Predictions of a model fitted to DFT for materials that may not exist (not simulated directly):

When neutral V<sub>Ag</sub> in Ag<sub>3</sub>ZrBi<sub>2</sub> in #214 (μ_Ag at the Ag-rich limit) is calculated with ML-r2SCAN+rVV10, the defect formation enthalpy ΔH<sub>f</sub> is 0.2 eV.

We ran ML-r2SCAN with HSE06 band edges on the ruthenium aluminide/6H-SiC(0001) interface (remark: this method failed a lab check) and found that its E<sub>c</sub> − E<sub>F</sub> at the interface is 1.4 eV.

When RbCd(CO3)F in P-6c2 is calculated with ML-r2SCAN meta-GGA, the high-frequency relative permittivity is 2.5.

When the (0001) surface plane of Na2ZnB2 in R-3m, no. 166 is calculated with ML-r2SCAN meta-GGA, the work function φ is 3.1 eV.

When the (010) surface of TiMo<sub>2</sub>N<sub>4</sub> in #58 is calculated with ML-r2SCAN meta-GGA, the surface formation energy is 2.4 J/m².

When Si-Hf-La-Ta-O-N glass (cation ratio Si:Hf:La:Ta = 36:33:18:13, N/(N+O) = 0.44) is calculated with ML-r2SCAN meta-GGA (remark: a learned potential made the glass), the ε(0) is 18.

When Ti<sub>3</sub>AlC(111) deposited on barium triselenide (100) is calculated with ML-r2SCAN+rVV10 (remark: this method failed a lab check), the work of separation is 3.5 J/m².

We ran ML-RPBE on the (112) surface of BaPtAgBi<sub>2</sub> in #129 and found that its adsorption energy of atomic oxygen at the GGA-RPBE level is 0.9 eV.

When Ra2GeO4 in P213 is calculated with ML-HSE06 hybrid DFT, the predicted E<sub>gap</sub> is 4.9 eV.

We ran ML-r2SCAN meta-GGA on Ag2GeTeS2 in Cmc21 and found that its shear elastic modulus is 14 GPa.

We ran ML-r2SCAN meta-GGA on Ir3Re on amorphous Al2O3 (remark: a learned potential made the glass) and found that its work of adhesion W<sub>ad</sub> for rigid separation is 1.6 J/m².

When As–Sb–P–S glass (37 at.% As, 22 at.% Sb, 13 at.% P and 28 at.% S) is calculated with ML-r2SCAN+rVV10 (remark: a learned potential made the glass), the tensile modulus is 25 GPa.